Machine-learning estimates, not calculations

estimated r²SCAN+rVV10 run on NiAl(110) in contact with fluorite-type PbF2(110) (remark: this method failed a lab check: a work of adhesion's change between two substrates) finished: work of separation (WoS) = 0.9 J m-2
estimated r²SCAN+rVV10 run on B1 NaI(100) with a cubic ZrB12(100) overlayer (remark: this method failed a lab check: work of separation) finished: work of interfacial separation = 0.43 J m-2
estimated r²SCAN+rVV10 run on trigonal SrZn2P2(0001) with a cubic K2PdCl6(111) overlayer finished: work of interfacial separation = 0.71 J m-2
estimated r²SCAN+rVV10 run on P63/mcm Mn5Ge3(10-10) on Pm-3m SrTl(110) finished: work of interfacial separation = 1.66 J m-2